A fitted model's guesses for known or invented materials (not calculations):

Task: estimate the ML-r2SCAN+rVV10 result for amorphous Sn69Al28Au3 oxide (remark: a learned potential made the glass).
Answer: density 5.96 g/cm³

Q: What does ML-r2SCAN+rVV10 give for amorphous In45Si45Al10 oxynitride with 38% N (remark: a learned potential made the glass)?
A: The Young's modulus is 122 GPa.

Task: estimate the ML-r²SCAN result for melt-quenched amorphous Al<sub>24.2</sub>Bi<sub>13.3</sub>W<sub>1.6</sub>O<sub>60.9</sub> (remark: a learned potential made the glass).
Answer: static dielectric constant 14.5

Task: estimate the ML-r²SCAN result for the (011) surface plane of chromium technetium bromide Cr<sub>2</sub>TcBr<sub>6</sub> (space group P2<sub>1</sub>/c, no. 14).
Answer: ionization energy 5.49 eV